Machine-learning estimates (not simulated directly)

With ML-r2SCAN+rVV10, we obtain for amorphous 47Ta₂O₅–28Nb₂O₅–25B₂O₃ (mol%) (remark: a learned potential made the glass) a tensile modulus of 73 GPa.
With ML-r2SCAN+rVV10, we obtain for amorphous 56.2Al₂O₃–40.6PbO–3.1CaO (mol%) (remark: a learned potential made the glass) a tensile modulus of 82 GPa.
With ML-r2SCAN+rVV10, we obtain for amorphous Ge₄Bi₅₃Se₄₃ (remark: a learned potential made the glass) a tensile modulus of 26 GPa.
Calculations on amorphous N84P16 at 2.207 g/cm³ with ML-r2SCAN+rVV10 (remark: a learned potential made the glass) yield a tensile modulus of 109 GPa.
Calculations on amorphous 92.5HfO₂–7.5P₂O₅ (mol%) with ML-r2SCAN+rVV10 (remark: a learned potential made the glass) yield a tensile modulus of 129 GPa.
Calculations on amorphous P₄₀Ge₂₃Ta₄S₃₃ with ML-r2SCAN+rVV10 (remark: a learned potential made the glass) yield a tensile modulus of 34 GPa.
Calculations on amorphous Ge25Ga28Te47 with ML-r2SCAN+rVV10 (remark: a learned potential made the glass) yield a tensile modulus of 37 GPa.
Calculations on amorphous 47.7Nb₂O₅–30.8TeO₂–15.4SiO₂–6.2Ta₂O₅ (mol%) with ML-r2SCAN+rVV10 (remark: a learned potential made the glass) yield a tensile modulus of 64 GPa.
With ML-r2SCAN+rVV10, we obtain for amorphous 21.4In₂O₃–21.4Ga₂O₃–35.7ZrO₂–21.4SnO₂ (mol%) (remark: a learned potential made the glass) a tensile modulus of 120 GPa.
Calculations on amorphous Si65Co35 oxide with ML-r2SCAN+rVV10 (remark: a learned potential made the glass) yield a tensile modulus of 62 GPa.
Calculations on amorphous 43.8WO₃–41.7GeO₂–10.4MgO–4.2Nb₂O₅ (mol%) with ML-r2SCAN+rVV10 (remark: a learned potential made the glass) yield a tensile modulus of 43 GPa.
With ML-r2SCAN+rVV10, we obtain for amorphous Ti74Ni26 oxide (remark: a learned potential made the glass) a tensile modulus of 123 GPa.
With ML-r2SCAN+rVV10, we obtain for amorphous Ta66Ga34 oxide (remark: a learned potential made the glass) a tensile modulus of 88 GPa.
With ML-r²SCAN, we obtain for amorphous Y₆₂B₁₄Si₂₄ (remark: a learned potential made the glass; the modulus is about 15% above a fully relaxed glass's) a tensile modulus of 63 GPa.
With ML-r²SCAN, we obtain for amorphous W52Mg29Ta19 (remark: a learned potential made the glass; the modulus is about 15% above a fully relaxed glass's) a tensile modulus of 122 GPa.
Calculations on amorphous Al₀.₇Hf₀.₁₇La₀.₁₃O₀.₆₄₉N₀.₆₂₄ with ML-r2SCAN+rVV10 (remark: a learned potential made the glass) yield a tensile modulus of 155 GPa.
Calculations on amorphous Si72Ca28 oxynitride with 64% N with ML-r2SCAN+rVV10 (remark: a learned potential made the glass) yield a tensile modulus of 139 GPa.
With ML-r2SCAN+rVV10, we obtain for amorphous Si₃₉Ge₂₂Te₃₉ (remark: a learned potential made the glass) a tensile modulus of 40 GPa.
Calculations on amorphous 50ZnO–22In₂O₃–28GeO₂ (mol%) with ML-r2SCAN+rVV10 (remark: a learned potential made the glass) yield a tensile modulus of 93 GPa.
Calculations on amorphous Ti44Hf32Si24 oxide with ML-r2SCAN+rVV10 (remark: a learned potential made the glass) yield a tensile modulus of 109 GPa.
With ML-r2SCAN+rVV10, we obtain for amorphous Ge₂₁As₂₁Se₅₈ (remark: a learned potential made the glass) a tensile modulus of 17 GPa.
Calculations on amorphous Co₆₉Ir₁₂Si₁₂Al₇ with ML-r²SCAN (remark: a learned potential made the glass; the modulus is about 15% above a fully relaxed glass's) yield a tensile modulus of 162 GPa.
With ML-r2SCAN+rVV10, we obtain for amorphous 57ZrO₂–38GeO₂–5WO₃ (mol%) (remark: a learned potential made the glass) a tensile modulus of 98 GPa.
Calculations on amorphous Ta63Nb28Hf9 oxide with ML-r2SCAN+rVV10 (remark: a learned potential made the glass) yield a tensile modulus of 86 GPa.